# Machine-learning estimates for materials that may not exist (not simulated directly)

[ML-r2SCAN+rVV10 with HSE06 band edges] fluorite-type CaF2(111)/Ir(111) interface: n-type barrier height = 4.59 eV
[ML-r2SCAN+rVV10 with HSE06 band edges] Au(001) on BiOCl(001) (matlockite structure): n-type barrier height = 0.23 eV
[ML-r2SCAN+rVV10 with HSE06 band edges] rutile-type ZnF2(100)/CuZn(110) interface: n-type barrier height = 1.31 eV
[ML-r2SCAN+rVV10 with HSE06 band edges] SrO-terminated cubic perovskite-type SrTiO3(001)/TiN(001) interface: n-type barrier height = 0.08 eV
[ML-r2SCAN+rVV10 with HSE06 band edges] Mg-terminated cubic perovskite-type KMgF3(001)/Ga(010) interface: n-type barrier height = 5.21 eV
[ML-r2SCAN+rVV10 with HSE06 band edges] paratellurite-type TeO2(100)/Bi(0001) interface: n-type barrier height = 1.74 eV
[ML-r2SCAN+rVV10 with HSE06 band edges] orthorhombic perovskite-type LaInO3(010)/Pd(001) interface: n-type barrier height = 2.48 eV
[ML-r2SCAN+rVV10 with HSE06 band edges] wolframite-type InTaO4(−111)/Cu(111) interface: n-type barrier height = 2.09 eV